ML-r2SCAN with HSE06's shift predicts that amorphous Si48Sb32S20 (remark: a learned potential made the glass; this method failed a lab check) has an estimated Tauc gap of 0.76 eV. ML-r2SCAN with HSE06's shift predicts that amorphous Al2O3-HfO2-La2O3-TiO2 (27.8 mol% Al2O3, 11.1 mol% La2O3 and 6.9 mol% TiO2, balance HfO2) (remark: a learned potential made the glass; this method failed a lab check) has an estimated Tauc gap of 4.63 eV. ML-r2SCAN with HSE06's shift predicts that amorphous Si0.6Al0.4ON0.54 (remark: a learned potential made the glass; this method failed a lab check) has an estimated Tauc gap of 5.40 eV. ML-r2SCAN with HSE06's shift gives amorphous Se79Sb14B7 (remark: a learned potential made the glass; this method failed a lab check) an estimated Tauc gap of 1.33 eV. ML-r2SCAN with HSE06's shift predicts that amorphous Ta2O5-Bi2O3-ZrO2 (36.1 mol% ZrO2 and 17.2 mol% Bi2O3, balance Ta2O5) (remark: a learned potential made the glass; this method failed a lab check) has an estimated Tauc gap of 4.37 eV. ML-r2SCAN with HSE06's shift gives amorphous B2O3-GeO2 (37.9 mol% B2O3, balance GeO2) (remark: a learned potential made the glass; this method failed a lab check) an estimated Tauc gap of 5.94 eV. ML-r2SCAN with HSE06's shift gives amorphous Te46S31Zn23 (remark: a learned potential made the glass; this method failed a lab check) an estimated Tauc gap of 0.79 eV. ML-r2SCAN with HSE06's shift predicts that amorphous K2O-SiO2-B2O3-HfO2 (29.4 mol% K2O, 12.6 mol% HfO2 and 10.5 mol% B2O3, balance SiO2) (remark: a learned potential made the glass; this method failed a lab check) has an estimated Tauc gap of 5.92 eV. ML-r2SCAN with HSE06's shift gives amorphous Ge39S55Te6 (remark: a learned potential made the glass; this method failed a lab check) an estimated Tauc gap of 1.60 eV. ML-r2SCAN with HSE06's shift gives amorphous Se43Sb30S27 (remark: a learned potential made the glass; this method failed a lab check) an estimated Tauc gap of 1.39 eV. ML-r2SCAN with HSE06's shift predicts that amorphous Zr54Sc46 oxide (remark: a learned potential made the glass; this method failed a lab check) has an estimated Tauc gap of 5.18 eV. ML-r2SCAN with HSE06's shift predicts that amorphous Te65Ge18Zr17 (remark: a learned potential made the glass; this method failed a lab check) has an estimated Tauc gap of 0.81 eV. ML-r2SCAN with HSE06's shift gives amorphous TiO2-B2O3-SiO2-SrO (12.3 mol% SiO2, 11.7 mol% B2O3 and 6.7 mol% SrO, balance TiO2) (remark: a learned potential made the glass; this method failed a lab check) an estimated Tauc gap of 4.21 eV. ML-r2SCAN with HSE06's shift predicts that amorphous Ta2O5-PbO-TiO2 (34.2 mol% Ta2O5 and 30.9 mol% TiO2, balance PbO) (remark: a learned potential made the glass; this method failed a lab check) has an estimated Tauc gap of 4.06 eV. ML-r2SCAN with HSE06's shift predicts that amorphous Ti62La31Ge7 oxide (remark: a learned potential made the glass; this method failed a lab check) has an estimated Tauc gap of 4.33 eV. ML-r2SCAN with HSE06's shift predicts that amorphous Se66Ge17Lu17 (remark: a learned potential made the glass; this method failed a lab check) has an estimated Tauc gap of 1.90 eV. ML-r2SCAN with HSE06's shift predicts that a-Si-Al-Zr-O-N (cation ratio Si:Al:Zr = 53:26:21, N/(N+O) = 0.51) (remark: a learned potential made the glass; this method failed a lab check) has an estimated Tauc gap of 3.76 eV. ML-r2SCAN with HSE06's shift predicts that amorphous Zr20Sc74S6 (remark: a learned potential made the glass; this method failed a lab check) has an estimated Tauc gap of 2.62 eV. ML-r2SCAN with HSE06's shift gives amorphous Hf84Lu11Ti5 oxide (remark: a learned potential made the glass; this method failed a lab check) an estimated Tauc gap of 4.64 eV. ML-r2SCAN with HSE06's shift gives amorphous Sn85P9Te6 (remark: a learned potential made the glass; this method failed a lab check) an estimated Tauc gap of 0.27 eV. ML-r2SCAN with HSE06's shift predicts that amorphous Ta2O5-SiO2-GeO2-WO3 (24.3 mol% SiO2, 22.9 mol% GeO2 and 10 mol% WO3, balance Ta2O5) (remark: a learned potential made the glass; this method failed a lab check) has an estimated Tauc gap of 4.65 eV. ML-r2SCAN with HSE06's shift predicts that amorphous TiO2-doped MgO (23 mol% TiO2) (remark: a learned potential made the glass; this method failed a lab check) has an estimated Tauc gap of 4.47 eV. ML-r2SCAN with HSE06's shift predicts that amorphous Si0.63Ca0.37O1.07N0.38 (remark: a learned potential made the glass; this method failed a lab check) has an estimated Tauc gap of 5.43 eV. ML-r2SCAN with HSE06's shift gives amorphous BaO-HfO2-SrO (19 mol% HfO2 and 15 mol% SrO, balance BaO) (remark: a learned potential made the glass; this method failed a lab check) an estimated Tauc gap of 4.10 eV. ML-r2SCAN with HSE06's shift gives amorphous Sb37Ge35Se28 (remark: a learned potential made the glass; this method failed a lab check) an estimated Tauc gap of 0.32 eV. ML-r2SCAN with HSE06's shift predicts that amorphous Se52S34B14 (remark: a learned potential made the glass; this method failed a lab check) has an estimated Tauc gap of 1.75 eV. ML-r2SCAN with HSE06's shift predicts that amorphous As66Sn17W11Mg6 oxide (remark: a learned potential made the glass; this method failed a lab check) has an estimated Tauc gap of 4.08 eV. ML-r2SCAN with HSE06's shift gives amorphous Bi2O3-doped Ta2O5 (18 mol% Bi2O3) (remark: a learned potential made the glass; this method failed a lab check) an estimated Tauc gap of 4.42 eV. ML-r2SCAN with HSE06's shift predicts that amorphous Al2O3-TiO2 (38.7 mol% TiO2, balance Al2O3) (remark: a learned potential made the glass; this method failed a lab check) has an estimated Tauc gap of 4.34 eV. ML-r2SCAN with HSE06's shift predicts that amorphous Hf54La24Si12Y10 oxide (remark: a learned potential made the glass; this method failed a lab check) has an estimated Tauc gap of 5.64 eV. ML-r2SCAN with HSE06's shift gives amorphous Zr48Ti30La13Hf9 oxide (remark: a learned potential made the glass; this method failed a lab check) an estimated Tauc gap of 4.44 eV. ML-r2SCAN with HSE06's shift predicts that amorphous Sn0.87Ge0.13O2 (remark: a learned potential made the glass; this method failed a lab check) has an estimated Tauc gap of 2.27 eV.